Surrogate-model predictions for known or invented materials

compound & symmetry & theory & bulk modulus K [GPa] \\
\hline
Na$_{3}$CuBi$_{4}$O$_{12}$ & R3, no. 146 & ML-r2SCAN & 86 \\
Zr$_{2}$Ti$_{3}$GeO$_{12}$ & P$\bar{1}$, no. 2 & ML-r2SCAN & 200 \\